Learned estimates of DFT results for real and hypothetical materials (not first-principles results)

We ran ML-r²SCAN+rVV10 on AgEu₂Br₆ in P3̄1m, #162 and found that its spin polarisation P(E_F) is 100 %. When Mg2Pd5ZnB2 in P4/mbm is calculated with ML-r²SCAN, the E-modulus is 147 GPa. When MgB₄Ge₆ in I4̄2m, #121 is calculated with ML-r²SCAN, the reflectance at 550 nm is 40.4 %. We ran ML-r²SCAN+rVV10 on P6/mmm NbAu2(10-11) on P-3m1 CaMg2Bi2(01-11), fit 3 and found that its d_min (film–substrate) is 2.66 Å. We ran ML-r²SCAN+rVV10 on ordered ZnTe₀.₂S₀.₈ in R3m, #160 and found that its hole density-of-states effective mass is 1.78 m_e. We ran ML-r²SCAN on Sc₃Mg₃Rh₂Zn in P3̄, #147 and found that its imaginary part of the dielectric constant due to interband transitions at 1 eV is 40.7. We ran ML-r²SCAN+U shifted to the HSE06 gap on SrMnO₂Br in Cmcm, #63 and found that its Abbe number is 32.9. When LuSbO4 in P2/c is calculated with ML-r²SCAN, the intensity of the strongest IR band is 748 km/mol. When K₄NbCa₄ in P2/c, #13 is calculated with ML-r²SCAN, the cohesive energy E_c is 1.93 eV atom⁻¹. We ran ML-r²SCAN on ScAgSn in P-62m and found that its elastic constant C12 is 58 GPa. When an interstitial C atom in AgZnInTe₃ in C222₁, #20 is calculated with ML-r²SCAN+rVV10, against HSE06's band edges, the ionisation energy of the defect's deepest level with respect to the closer band edge is 0.439 eV. We ran ML-r²SCAN shifted to the HSE06 gap on NaLiHfF₆ in P3̄1c, #163 and found that its estimated offset of the absorption onset above the band gap is 0.086 eV.